Machine-learning estimates, not calculations

Compound & Functional & Remark & Result \\
\hline
Sr$_2$Nb$_5$O$_9$(001) [P4/mmm]/CaCl$_2$(100) [Pnnm] junction & estimated r2SCAN+rVV10 & this method failed a lab check: work of separation & ideal work of separation (W$_{sep}$) 0.63 J m⁻² \\
P63/mcm Zr5Ge3(10-10) on Pnnm Pd2B(010) & estimated r2SCAN+rVV10 & - & ideal work of separation (W$_{sep}$) 4.07 J m⁻² \\
CeO$_2$(110) [Fm$\bar{3}$m]/Gd$_2$O$_3$(110) [Ia$\bar{3}$] junction & estimated r2SCAN+rVV10 & - & ideal work of separation (W$_{sep}$) 2.45 J m⁻² \\
Cr$_3$C$_2$(001) [Pnma]/BaSiO$_3$(001) [P2$_1$2$_1$2$_1$] junction & estimated r2SCAN+rVV10 & this method failed a lab check: work of separation & ideal work of separation (W$_{sep}$) 1.06 J m⁻² \\
TaRu(101) [P4/mmm]/Si(111) [Fd$\bar{3}$m] junction & estimated r2SCAN+rVV10 & this method failed a lab check: work of separation & ideal work of separation (W$_{sep}$) 3.6 J m⁻² \\
BiO$_2$(111) [C2/c]/Sr$_2$TiO$_4$(110) [I4/mmm] junction & estimated r2SCAN+rVV10 & - & ideal work of separation (W$_{sep}$) 1.5 J m⁻² \\
Ta$_2$Se$_3$(10$\bar{1}$) [P2$_1$/m]/NiTe$_2$(0001) [P$\bar{3}$m1] junction & estimated r2SCAN+rVV10 & - & ideal work of separation (W$_{sep}$) 0.41 J m⁻² \\
TbHg(111) [Pm$\bar{3}$m]/TaAs$_2$(10$\bar{1}$) [C2/m] junction & estimated r2SCAN+rVV10 & - & ideal work of separation (W$_{sep}$) 2.54 J m⁻² \\
I41/amd TbPO4(110) on 4H SiC(10-10) & estimated r2SCAN+rVV10 & - & ideal work of separation (W$_{sep}$) 1.52 J m⁻² \\
Pt(001) on HfO2(110) (polar orthorhombic hafnia structure) & estimated r2SCAN+rVV10 & this method failed a lab check: a work of adhesion's change between two substrates & separation work 1.79 J m⁻² \\
Zr$_3$Al$_3$C$_5$(0001) [P6$_3$/mmc]/Zr$_2$Ni(110) [I4/mcm] junction & estimated r2SCAN+rVV10 & - & ideal work of separation (W$_{sep}$) 3.21 J m⁻² \\
YAg(110) [Pm$\bar{3}$m]/CaPtO$_3$(110) [Cmcm] junction & estimated r2SCAN+rVV10 & this method failed a lab check: work of separation & ideal work of separation (W$_{sep}$) 5.06 J m⁻² \\
Re(10$\bar{1}$0) [P6$_3$/mmc]/CoSi$_2$(110) [Fm$\bar{3}$m] junction & estimated r2SCAN+rVV10 & - & ideal work of separation (W$_{sep}$) 4.89 J m⁻² \\
CoGe(110) [C2/m]/TiAl$_3$(001) [I4/mmm] junction & estimated r2SCAN+rVV10 & - & ideal work of separation (W$_{sep}$) 3.7 J m⁻² \\
ThNi$_2$(0001) [P6/mmm]/CoGe(110) [C2/m] junction & estimated r2SCAN+rVV10 & - & ideal work of separation (W$_{sep}$) 3.9 J m⁻² \\
NbIr$_3$(111) [Pm$\bar{3}$m]/La$_{10}$Si$_8$O$_3$(10$\bar{1}$0) [P6/mmm] junction & estimated r2SCAN+rVV10 & - & ideal work of separation (W$_{sep}$) 3.34 J m⁻² \\